Learned estimates of DFT results (not first-principles results).

With ML-r²SCAN+rVV10 with HSE06 band edges, we obtain for Cmcm V2B3(010) on P42/mnm GeO2(100) (remark: this method failed a lab check) an electron barrier of 0.11 eV.
With ML-HSE06, we obtain for NaErP4O12 (P21/c) a formation energy of -2.58 eV/atom.
Calculations on the (001) surface of francium niobium selenide (FrNb$_{3}$Se$_{3}$) (P2$_{1}$/m) with ML-r2SCAN yield a work function of 3.01 eV.
Calculations on cadmium mercury selenide (CdHg$_{2}$Se$_{3}$) (Imm2) with ML-r2SCAN yield a mean lattice thermal conductivity with one isotope of each element at 300 K by the Boltzmann equation in r2SCAN of 0.68 W/(m K).